Surrogate-model predictions

When tetragonal LaCuOS(102) with an orthorhombic SrSnO3(010) overlayer is calculated with ML-r2SCAN+rVV10, the ideal work of separation (W_sep) is 1.47 J m-2.

When hexagonal Ru(10-10) with a tetragonal Hf2Si(211) overlayer is calculated with ML-r2SCAN+rVV10, the ideal work of separation (W_sep) is 5.43 J m-2.

We ran ML-r2SCAN+rVV10 on orthorhombic Ni3B(010) with a tetragonal Zr3Te(110) overlayer and found that its ideal work of separation (W_sep) is 5.26 J m-2.

When trigonal HfS2(0001) with an orthorhombic CuSe2(101) overlayer is calculated with ML-r2SCAN+rVV10 (remark: this method failed a lab check: work of separation), the ideal work of separation (W_sep) is 0.25 J m-2.

When L12 TmIn3(100) with a cubic MgAg(100) overlayer is calculated with ML-r2SCAN+rVV10, the ideal work of separation (W_sep) is 2.08 J m-2.

We ran ML-r2SCAN+rVV10 on bct In(110) with an α-Co2Si(100) overlayer and found that its ideal work of separation (W_sep) is 3 J m-2.

When orthorhombic CaNb2O4(010) with a hexagonal Ru(10-10) overlayer is calculated with ML-r2SCAN+rVV10 (remark: this method failed a lab check: work of separation), the ideal work of separation (W_sep) is 1.58 J m-2.

When rhombohedral Al2O3(01-12) with a rhombohedral B(01-12) overlayer is calculated with ML-r2SCAN+rVV10, the ideal work of separation (W_sep) is 2.71 J m-2.

When cubic C(111) with a cubic Tl2PtCl6(111) overlayer is calculated with ML-r2SCAN+rVV10, the ideal work of separation (W_sep) is 0.33 J m-2.

We ran ML-r2SCAN+rVV10 on CsCl-type VTc(110) with an orthorhombic Pd2B(101) overlayer and found that its ideal work of separation (W_sep) is 4.16 J m-2.

We ran ML-r2SCAN+rVV10 on Im-3m Nb(111) on I4/mmm Pt2Si(100) and found that its ideal work of separation (W_sep) is 4.27 J m-2.

We ran ML-r2SCAN+rVV10 on hexagonal WN(10-10) with an orthorhombic ScGe(001) overlayer and found that its ideal work of separation (W_sep) is 1.79 J m-2.

We ran ML-r2SCAN+rVV10 on cubic AuZn(111) with a face-centered cubic Au(111) overlayer and found that its ideal work of separation (W_sep) is 2.16 J m-2.

When orthorhombic PdSi(111) with an α-V3S(110) overlayer is calculated with ML-r2SCAN+rVV10, the ideal work of separation (W_sep) is 2.77 J m-2.

We ran ML-r2SCAN+rVV10 on cubic CoAl(100) with a hexagonal Ti2AlC(0001) overlayer and found that its ideal work of separation (W_sep) is 5.76 J m-2.

We ran ML-r2SCAN+rVV10 on fcc Cu(110) with an orthorhombic FeB(001) overlayer and found that its ideal work of separation (W_sep) is 2.91 J m-2.